Estimates, from a fitted model

For each compound: ML-estimated lattice thermal conductivity κ_L [W/(m K)]; ML-estimated polycrystalline Young's modulus [GPa]; ML-estimated thermal conductivity [W m⁻¹ K⁻¹]; ML-estimated bulk modulus [GPa]
Zr₂MnS₄: 4.3 94 2.8 73
Ca₂PPd₃: 2.9 113 40 98
I4/mmm Eu4GdCd2: 1.3 34.0 5.3 22.4
FeGe2Te: 3.0 91 4.1 69
SmLi₃N₂: 4.4 160 3.9 84
DyGeOs₂: 6.2 208 10 199
Ir2Co4P3: 6.2 237 8 240
Co₂AgS₂: 3.6 99 6.5 83
HgNi₂Te₂: 1.9 52 13 44.9
Fe₆CrP₄: 7.1 283 4.3 197
SrSi7P12: 4.5 84 3.4 55
BiAg₃Sr₃As₄: 1.0 73 0.9 52
Zn₀.₀₂InAg₀.₉₈Se₂: 0.53 37.9 0.9 44.5
Mg₃Sb₁.₂Y₀.₃Bi₀.₄₉Te₀.₀₁: 1.2 52 1.2 45.7
Ba5In2Si2P8: 1.5 64 1.6 48.3
HgAg₂GeSe₄: 0.23 38.6 0.43 47.0